Estimates for ideal, clean interfaces

{"formula": "NdS(100)/CuGaSe2(110)", "xc": "ML-r2SCAN+rVV10", "remark": "this method failed a lab check: work of separation", "work of separation [J/m2]": 0.96}
{"formula": "Ge2ON2(100)/AlPO4(0001)", "xc": "ML-r2SCAN+rVV10", "work of separation [J/m2]": 2.04}
{"formula": "NbAs(001)/PbSe(110)", "xc": "ML-r2SCAN+rVV10", "remark": "this method failed a lab check: work of separation", "work of separation [J/m2]": 2.21}
{"formula": "tetragonal BaTiO3(210)/tetragonal PbTiO3(210)", "xc": "ML-r2SCAN+rVV10", "work of separation [J/m2]": 3.08}
{"formula": "ZrTe2(0001)/FeCo(110)", "xc": "ML-r2SCAN+rVV10", "work of separation [J/m2]": 1.28}
{"formula": "ScPO4(100) (zircon structure) covered by Zn(0001)", "xc": "ML-r2SCAN+rVV10", "remark": "this method failed a lab check: a work of adhesion's change between two substrates", "work of separation [J/m2]": 0.46}
{"formula": "PrH2(110)/La2Zr2O7(110)", "xc": "ML-r2SCAN+rVV10", "remark": "this method failed a lab check: work of separation", "work of separation [J/m2]": 1.09}
{"formula": "Nb5Ge3(110)/Li(100)", "xc": "ML-r2SCAN+rVV10", "work of separation [J/m2]": 2.28}
{"formula": "Ru7B3(11-20)/Mo(100)", "xc": "ML-r2SCAN+rVV10", "work of separation [J/m2]": 5.65}
{"formula": "Nb2C(100)/ScSb(100)", "xc": "ML-r2SCAN+rVV10", "work of separation [J/m2]": 2.2}
{"formula": "Hf2Si(001)/Ta5B6(010)", "xc": "ML-r2SCAN+rVV10", "work of separation [J/m2]": 5.33}
{"formula": "Hf2Te(100)/hexagonal La(0001)", "xc": "ML-r2SCAN+rVV10", "work of separation [J/m2]": 1.94}
{"formula": "Pm-3m PrMg(100) on P-3m1 Ta2C(0001)", "xc": "ML-r2SCAN+rVV10", "work of separation [J/m2]": 2.83}
{"formula": "P21/m Ir4Si5(100) on P4/mmm MnPt(110)", "xc": "ML-r2SCAN+rVV10", "work of separation [J/m2]": 3.31}
{"formula": "Ti-terminated Ti3SiC2(0001) (312 MAX structure) covered by Ru(0001)", "xc": "ML-r2SCAN+rVV10", "remark": "this method has passed no lab check, and failed one on pairs that react", "work of separation [J/m2]": 5.56}
{"formula": "R-3m NaYS2(0001) on Fd-3m Si(111)", "xc": "ML-r2SCAN+rVV10", "work of separation [J/m2]": 0.54}
{"formula": "TiIr3(110)/Fe4N(110)", "xc": "ML-r2SCAN+rVV10", "work of separation [J/m2]": 6.39}
{"formula": "Fm-3m Pd(100) on Fm-3m NaBr(100)", "xc": "ML-r2SCAN+rVV10", "remark": "this method failed a lab check: work of separation", "work of separation [J/m2]": 0.71}
{"formula": "P63/mcm Ta5N6(0001) on Pm-3m TmAu(110)", "xc": "ML-r2SCAN+rVV10", "work of separation [J/m2]": 2.51}
{"formula": "ScSe(100)/Bi2O3(10-1)", "xc": "ML-r2SCAN+rVV10", "remark": "this method failed a lab check: work of separation", "work of separation [J/m2]": 0.81}
{"formula": "LaBi(100)/ScPt(110)", "xc": "ML-r2SCAN+rVV10", "work of separation [J/m2]": 1.58}
{"formula": "Ca(111)/SrMg2As2(0001)", "xc": "ML-r2SCAN+rVV10", "remark": "this method failed a lab check: work of separation", "work of separation [J/m2]": 0.83}
{"formula": "Hf5Al3N(10-10)/Co2FeSi(110)", "xc": "ML-r2SCAN+rVV10", "work of separation [J/m2]": 4.03}
{"formula": "Tb2O2Te(103)/ZnSe(110)", "xc": "ML-r2SCAN+rVV10", "work of separation [J/m2]": 0.63}
{"formula": "YPt3(111)/MoB2(10-14)", "xc": "ML-r2SCAN+rVV10", "work of separation [J/m2]": 3.45}
{"formula": "TmAu(110)/Co2FeAl(111)", "xc": "ML-r2SCAN+rVV10", "work of separation [J/m2]": 3.47}
{"formula": "Ta5Ge3(110)/Ta2Ni(110)", "xc": "ML-r2SCAN+rVV10", "work of separation [J/m2]": 5.05}
{"formula": "PtSn2(110)/MoO3(100)", "xc": "ML-r2SCAN+rVV10", "remark": "this method failed a lab check: work of separation", "work of separation [J/m2]": 0.42}
{"formula": "As2Se3(010)/PbSe(110)", "xc": "ML-r2SCAN+rVV10", "work of separation [J/m2]": 0.39}
{"formula": "Pnma YAlO3(110) on P63/mmc MgMoN2(0001)", "xc": "ML-r2SCAN+rVV10", "work of separation [J/m2]": 2.61}
{"formula": "TiO2(101) (rutile structure) covered by K(110)", "xc": "ML-r2SCAN+rVV10", "remark": "this method failed a lab check: a work of adhesion's change between two substrates", "work of separation [J/m2]": 0.92}
{"formula": "TaSb2(20-1)/Tm(0001)", "xc": "ML-r2SCAN+rVV10", "work of separation [J/m2]": 2.68}